formula  functional  remark  ΔVth [V]
amorphous SiO2/HfO2 with an oxide layer of 75% Mo and 25% Ga  ML-DFT (r2SCAN)  a learned potential made the glass; this method failed a lab check; the HfO2 is largely crystalline  -0.110
amorphous SiO2/HfO2 with a mixed-oxide dipole layer (75% Ce, 25% Mo)  ML-DFT (r2SCAN)  a learned potential made the glass; this method failed a lab check; the HfO2 is largely crystalline  -0.474
amorphous SiO2/HfO2 with a mixed-oxide dipole layer (75% Al, 25% Ta)  ML-DFT (r2SCAN)  a learned potential made the glass; this method failed a lab check; the HfO2 is largely crystalline  0.147
amorphous SiO2/HfO2 with an oxide layer of 75% Ta and 25% U  ML-DFT (r2SCAN)  a learned potential made the glass; this method failed a lab check; the HfO2 is largely crystalline  -0.274
amorphous SiO2/HfO2 with a mixed-oxide dipole layer (75% Be, 25% Lu)  ML-DFT (r2SCAN)  a learned potential made the glass; this method failed a lab check; the HfO2 is largely crystalline  -0.034
a-SiO2/(Eu,Tl)Ox/a-HfO2 (interlayer with Eu:Tl = 50:50 and 10.9×10¹⁴ cations cm⁻²)  ML-DFT (r2SCAN)  a learned potential made the glass; this method failed a lab check; the HfO2 is largely crystalline  -0.833
amorphous SiO2/HfO2 with an oxide layer of 50% Gd and 50% Y  ML-DFT (r2SCAN)  a learned potential made the glass; this method failed a lab check; the HfO2 is largely crystalline  -0.425
stack with Bi oxide between amorphous SiO2 and amorphous HfO2 at a coverage of 10.9×10¹⁴ cations/cm²  ML-DFT (r2SCAN)  a learned potential made the glass; this method failed a lab check; the HfO2 is largely crystalline  -0.719